A fitted model's guesses for real and hypothetical materials (not calculations).

Compound, Symmetry, Case, Functional, Remark, Result
monoclinic ZrO2(110) on orthorhombic YF3(101), -, -, ML-r²SCAN+rVV10, this method failed a lab check, ideal work of separation (W_sep) 1.35 J m-2
Ca3Rh2H12, Cmme, Co on Rh's site, ML-r²SCAN+rVV10 with HSE06 band edges, further charges may be stable, (−/0) charge transition level above the VBM 2.26 eV
melt-quenched amorphous 95.8HfO2-4.2K2O (mol%), -, -, ML-r²SCAN+rVV10, a learned potential made the glass, formation energy -3.68 eV per atom
tetragonal Li4CoFeS4, "P-42m, tetragonal", "native sulfur interstitial, growth conditions most conducive to defect formation", ML-r²SCAN with HSE06 band edges, further charges may be stable, defect formation energy E^f for a mid-gap Fermi level 1.61 eV
Hf2Sc3VAg7Ge2, Immm, -, ML-r²SCAN, -, heat of formation -0.24 eV per atom
CuP2F12, P-1, "(100) surface, from the bulk band edges", ML-HSE, -, ionization energy 11.31 eV
tetragonal Zr2Fe2Pd, "I4/mmm, tetragonal", -, ML-r²SCAN, -, modulus of rigidity 43.0 GPa
Se12H22BN, P21, -, ML-HSE, -, estimated Eg 2.96 eV
tetragonal Ti5Se4(110) on monoclinic CaAl4O7(11-1), -, -, ML-r²SCAN+rVV10, this method failed a lab check, ideal work of separation (W_sep) 1.14 J m-2
amorphous Ti74Ta26 oxide, -, -, ML-r²SCAN, a learned potential made the glass, static dielectric constant ε0 27.5
orthorhombic ScMn2Sn2, "Pmmn, orthorhombic", -, ML-r²SCAN, -, compression modulus 66 GPa
Pmc21 AlGaN2(100) [wurtzite (11-20)] on Pnma Sr2Sn(001), -, -, ML-r²SCAN+rVV10 with HSE06 band edges, -, valence band lineup (film measured from the substrate) -2.69 eV